Estimates from a network trained on simulations for materials that may not exist (not simulated directly).

formula  symmetry  functional  remark  result
Hg0.25Zn0.75Se0.9375Te0.0625–InGaAs (In content 62.5%) heterointerface, strained to GaSb (001)  -  ML-HSE06 + spin-orbit coupling  -  estimated bandgap of Hg0.25Zn0.75Se0.9375Te0.0625 0.87 eV
La6Y3ErSc2Se18  C2/m  ML-DFT (r2SCAN)  4f levels left out  estimated change in band gap per unit volumetric strain 1.72 eV
Hf5Cu4Zn  P4/mmm  ML-DFT (r2SCAN)  -  average imaginary part of the interband relative permittivity (800–2500 nm) 35.5